Estimated by a model fitted to DFT

| crystal | symmetry | case | functional | migration barrier [eV] |
|---|---|---|---|---|
| β-Si₃N₄ | - | interstitial Ga (Gaᵢ) diffusion, q=+3 | ML-predicted HSE | 0.13 |
| AlAs | - | interstitial Sb (Sbᵢ) diffusion, q=+1 | estimated r²SCAN | 1.05 |
| monoclinic ZrO₂ | - | interstitial Re (Reᵢ) diffusion, q=+2 | surrogate r²SCAN | 3.12 |
| rock-salt TiC | - | diffusion of the Au_Ti-V_Ti complex | surrogate r²SCAN | 4.92 |
| AlN | - | diffusion of the P_N-V_N complex, q=+3 | ML-r²SCAN | 3.2 |
| β-Ga₂O₃ | - | interstitial I (Iᵢ) diffusion, q=-1 | ML-predicted HSE | 0.69 |
| ZnTe | F-43m | Al migration by the interstitial mechanism, zinc-blende, charge +3 | ML-HSE | 1.08 |
| YOF | R-3m | Au migration by the interstitial mechanism, rhombohedral, charge -1 | ML-predicted r²SCAN | 1.34 |
| C | Fd-3m | Be migration by the vacancy mechanism, diamond-cubic, on C's site, paired with a vacancy of C, charge +2 | ML-estimated r²SCAN | 5.36 |
| rock-salt ZrN | - | diffusion of the Y_Zr-V_Zr complex | ML-estimated r²SCAN | 3.98 |
| GaP | - | diffusion of the Se_P-V_P complex, q=-2 | estimated HSE | 3.06 |
| ZnO | - | interstitial Pd (Pdᵢ) diffusion, q=+2 | estimated r²SCAN | 1.01 |
| orthorhombic Si₂N₂O | - | interstitial Hf (Hfᵢ) diffusion, q=+1 | ML-predicted HSE | 1.11 |
| GaSb | F-43m | Mn migration by the vacancy mechanism, zinc-blende, on Ga's site, paired with a vacancy of Ga, charge 0 | ML-predicted r²SCAN | 1.3 |
| ordered zinc-blende InGaAs₂ | - | interstitial Ru (Ruᵢ) diffusion, q=+4 | estimated HSE | 1.46 |
| zinc-blende BAs | - | diffusion of the Mo_B-V_B complex, q=-2 | surrogate HSE | 3.72 |